{"formula": "CuPd(110) on RuO2(101) (rutile structure)", "xc": "ML-r²SCAN+rVV10", "remark": "this method failed a lab check", "work of separation (WoS) [J/m2]": 1.96}
{"formula": "Ca(111) on IrO2(110) (rutile structure)", "xc": "ML-r²SCAN+rVV10", "remark": "this method failed a lab check", "work of separation (WoS) [J/m2]": 4.19}
{"formula": "Au(111) on Ga-ended Ti2GaC(0001) (211 MAX structure)", "xc": "ML-r²SCAN+rVV10", "remark": "this method failed a lab check", "work of separation (WoS) [J/m2]": 2.54}
{"formula": "RuAl(110) on MoN-ended MoN(11−20) (δ-MoN structure)", "xc": "ML-r²SCAN+rVV10", "remark": "this method failed a lab check", "work of separation (WoS) [J/m2]": 3.83}
{"formula": "Zr(0001) on MgAl2O4(001) (spinel structure)", "xc": "ML-r²SCAN+rVV10", "remark": "this method failed a lab check", "work of separation (WoS) [J/m2]": 1.28}
{"formula": "Ag(001)/W5Si3(101) interface", "xc": "ML-r²SCAN+rVV10", "remark": "this method failed a lab check", "work of separation (WoS) [J/m2]": 2.50}
{"formula": "Al(001)/Ca-terminated CaTiO3(010) interface", "xc": "ML-r²SCAN+rVV10", "remark": "this method failed a lab check", "work of separation (WoS) [J/m2]": 1.12}
{"formula": "La(111)/IrO2(101) interface", "xc": "ML-r²SCAN+rVV10", "remark": "this method failed a lab check", "work of separation (WoS) [J/m2]": 4.89}
{"formula": "K(110)/MgGa2O4(001) interface", "xc": "ML-r²SCAN+rVV10", "remark": "this method failed a lab check", "work of separation (WoS) [J/m2]": 0.50}
{"formula": "TiN(001)/Ti5Si3(10−10) interface", "xc": "ML-r²SCAN+rVV10", "remark": "this method failed a lab check", "work of separation (WoS) [J/m2]": 2.02}
{"formula": "Ca(001)/N-terminated tungsten carbide-type TaN(10−12) interface", "xc": "ML-r²SCAN+rVV10", "remark": "this method failed a lab check", "work of separation (WoS) [J/m2]": 2.22}
{"formula": "Ru(0001)/NaF(110) interface", "xc": "ML-r²SCAN+rVV10", "remark": "this method failed a lab check", "work of separation (WoS) [J/m2]": 0.63}
{"formula": "K(110)/Al-terminated AlB2(0001) interface", "xc": "ML-r²SCAN+rVV10", "remark": "this method failed a lab check", "work of separation (WoS) [J/m2]": 1.13}
{"formula": "La(111)/SrO(001) interface", "xc": "ML-r²SCAN+rVV10", "remark": "this method failed a lab check", "work of separation (WoS) [J/m2]": 0.92}
{"formula": "Pt(111)/TiC(001) interface", "xc": "ML-r²SCAN+rVV10", "remark": "this method failed a lab check", "work of separation (WoS) [J/m2]": 3.34}
{"formula": "Ni(001) on V-ended VB2(0001) (aluminium diboride structure)", "xc": "ML-r²SCAN+rVV10", "remark": "this method failed a lab check", "work of separation (WoS) [J/m2]": 5.66}
{"formula": "Pb(001) on YB6(111) (calcium hexaboride structure)", "xc": "ML-r²SCAN+rVV10", "remark": "this method failed a lab check", "work of separation (WoS) [J/m2]": 0.74}
{"formula": "CuPd(110)/PbF2(110) interface", "xc": "ML-r²SCAN+rVV10", "remark": "this method failed a lab check", "work of separation (WoS) [J/m2]": 0.71}
{"formula": "Li(110)/Al-terminated Nb2AlC(0001) interface", "xc": "ML-r²SCAN+rVV10", "remark": "this method failed a lab check", "work of separation (WoS) [J/m2]": 1.99}
{"formula": "Pt(001)/TiSi-terminated Ti5Si3(0001) interface", "xc": "ML-r²SCAN+rVV10", "remark": "this method failed a lab check", "work of separation (WoS) [J/m2]": 5.34}
{"formula": "Cd(0001) on Ti5Si3(10−10) (Mn5Si3 structure)", "xc": "ML-r²SCAN+rVV10", "remark": "this method failed a lab check", "work of separation (WoS) [J/m2]": 1.80}
{"formula": "In(101)/Pb-terminated PbTiO3(100) interface", "xc": "ML-r²SCAN+rVV10", "remark": "this method failed a lab check", "work of separation (WoS) [J/m2]": 0.52}
{"formula": "Pd(001)/HfN(001) interface", "xc": "ML-r²SCAN+rVV10", "remark": "this method failed a lab check", "work of separation (WoS) [J/m2]": 4.09}
{"formula": "Os(0001)/LaScO3(010) interface", "xc": "ML-r²SCAN+rVV10", "remark": "this method failed a lab check", "work of separation (WoS) [J/m2]": 1.42}